Estimated by a model fitted to DFT

1. α-quartz germanium(IV) oxide, nearest-neighbor Fe_i–Be_i pair: estimated HSE06 (remark: shallow levels aren't counted) transition level below conduction band (+2/0) 1.06 eV
2. diamond-cubic germanium (space group Fd-3m), nearest-neighbor V_Ge–Bi_Ge pair: ML-HSE06 (remark: shallow levels aren't counted) transition level below conduction band (-2/-3) 0.15 eV
3. tetragonal zirconium(IV) silicate (space group I4_1/amd), nearest-neighbor Ti_Zr–Al_Si pair: estimated HSE06 (remark: shallow levels aren't counted) transition level below conduction band (+1/0) 6.19 eV
4. CuAu-type In0.5Ga0.5As, nearest-neighbor H_i–Ge_In pair, chemically ordered alloy: surrogate HSE06 (remark: shallow levels aren't counted) transition level below conduction band (+2/0) 0.2 eV
5. cubic indium monophosphide (space group F-43m), nearest-neighbor W_In–Ga_In pair: ML-predicted HSE06 (remark: shallow levels aren't counted) transition level below conduction band (+1/0) 0.05 eV
6. zinc blende Si0.5Ge0.5 (space group F-43m), nearest-neighbor N_i–C_i pair, chemically ordered alloy: ML-HSE06 (remark: shallow levels aren't counted) transition level below conduction band (0/-1) 0.48 eV
7. theta-aluminum(III) oxide, nearest-neighbor C_i–Sn_Al pair: surrogate HSE06 (remark: shallow levels aren't counted) transition level below conduction band (+1/0) 2.69 eV
8. monoclinic HfO2 (space group P21/c), Lu on Hf's site next to interstitial Na: surrogate HSE06 (remark: shallow levels aren't counted) transition level below conduction band (+1/0) 5.4 eV
9. HfSiO4 (space group I41/amd), La on Hf's site next to Zr on Hf's site: ML-estimated HSE06 (remark: shallow levels aren't counted) transition level below conduction band (+1/0) 6.94 eV
10. tetragonal SrTiO3 (space group I4/mcm), Fe on Ti's site next to interstitial Cu: ML-HSE06 (remark: shallow levels aren't counted) transition level below conduction band (+3/+2) 2.72 eV
11. wurtzite AlN (space group P63mc), Mn on Al's site next to Si on Al's site: ML-HSE06 (remark: shallow levels aren't counted) transition level below conduction band (+1/0) 3.84 eV
12. monoclinic gallium sesquioxide, nearest-neighbor O_i–Cu_Ga pair: estimated HSE06 (remark: shallow levels aren't counted) transition level below conduction band (+1/0) 2.94 eV
13. 4H-carborundum, nearest-neighbor Cr_i–Na_Si pair: surrogate HSE06 (remark: shallow levels aren't counted) transition level below conduction band (-1/-2) 0.64 eV
14. elemental silicon-I, nearest-neighbor Al_Si–Ag_Si pair: ML-HSE06 (remark: shallow levels aren't counted) transition level below conduction band (+1/0) 1.03 eV
15. MgO (space group Fm-3m), Re on Mg's site next to a vacancy of Mg: ML-predicted HSE06 (remark: shallow levels aren't counted) transition level below conduction band (0/-1) 2.27 eV
16. quartz (silicon(IV) oxide) (space group P3_221), nearest-neighbor N_O–Fe_Si pair: ML-predicted HSE06 (remark: shallow levels aren't counted) transition level below conduction band (+2/+1) 7.25 eV
17. sinoite (disilicon dinitride oxide), nearest-neighbor Y_Si–Mn_Si pair: surrogate HSE06 (remark: shallow levels aren't counted) transition level below conduction band (-2/-3) 1.66 eV
18. monoclinic ordered Hf0.5Zr0.5O2 (space group Pc), nearest-neighbor Br_O–Al_Hf pair, chemically ordered alloy: ML-estimated HSE06 (remark: shallow levels aren't counted) transition level below conduction band (+2/0) 4.51 eV